Calculated results with some random noise added

* Ag, Ag-site W with an adjacent Ag vacancy, fcc: approximate r2SCAN (remark: The lowest form has the vacancy as far from the guest as the definition allows, so they may repel, and be kept together only by the definition) migration barrier (in all three dimensions) 1.59 eV
* TiO2 [P42/mnm], F interstitial carrying total charge +1, rutile: approximate r2SCAN (remark: At the highest saddle the closed shell isn't the lowest electronic state) kinetic barrier to long-range diffusion (along [1 -1 0]) 2.46 eV
* garnet Y3Al5O12, interstitially diffusing Cu with charge +2, unpaired electrons: 1: approximate r2SCAN migration energy (along [1 -1 -1]) 0.68 eV
* bcc Mo, Sn on the Mo site paired with a Mo vacancy: approximate r2SCAN migration barrier (in all three dimensions) 2.38 eV
* zinc-blende InP, Y_In with a neighbouring V_In in charge state -3: approximate r2SCAN migration barrier (in all three dimensions) 1.43 eV
* AlN [P63mc], As migration by the vacancy mechanism, wurtzite, on N's site, paired with a vacancy of N, charge +1: approximate r2SCAN rate-limiting migration barrier (within the (0 0 1) plane) 4.31 eV
* CdTe [F-43m], Cl substituting Te and migrating via a Te vacancy carrying total charge +1, zinc-blende: approximate r2SCAN (remark: The lowest form's or the saddle's largest moves, in the smaller cell and then in HSE06, add up to over 0.8 Å, so HSE06's value is less sure) kinetic barrier to long-range diffusion (in all three dimensions) 2 eV
* zinc-blende GaAs, N_As bound to a nearest-neighbour As vacancy in charge state +1: approximate r2SCAN activation energy for migration (in all three dimensions) 3.29 eV